Estimates for ideal, clean interfaces

We ran ML-predicted r²SCAN+rVV10 on P4/mmm BaNb₄O₆ (001)/Pnma Ir₂Si (010) and found that its ideal work of separation (W_sep) is 1.83 J/m^2. We ran ML-predicted r²SCAN+rVV10 on Fd3̄m silicon (110)/R3̄m RbErS₂ (0001) and found that its ideal work of separation (W_sep) is 0.27 J/m^2. We ran ML-predicted r²SCAN+rVV10 on Cmmm BiTi8O7(010) on I-4 ZnGa2S4(100) (remark: this method failed a lab check: work of separation) and found that its ideal work of separation (W_sep) is 0.83 J/m^2. We ran ML-predicted r²SCAN+rVV10 on P6₃/mmc beryllium (0001)/Pm3̄m potassium zinc fluoride (110) (remark: this method failed a lab check: work of separation) and found that its ideal work of separation (W_sep) is 0.74 J/m^2. We ran ML-predicted r²SCAN+rVV10 on R-3m Sb(01-15) on Fm-3m Cu(111) and found that its ideal work of separation (W_sep) is 1.54 J/m^2. We ran ML-predicted r²SCAN+rVV10 on Fd-3m Si(111) on R-3m MgAl2Se4(0001) and found that its ideal work of separation (W_sep) is 0.43 J/m^2. We ran ML-predicted r²SCAN+rVV10 on P4/nmm PrOCl(001) on P63/mmc BN(0001) and found that its ideal work of separation (W_sep) is 0.24 J/m^2. We ran ML-predicted r²SCAN+rVV10 on the baddeleyite-structured hafnium oxide (001)–scandium (0001) interface (remark: this method failed a lab check: a work of adhesion's change between two substrates) and found that its separation work is 2.53 J/m^2.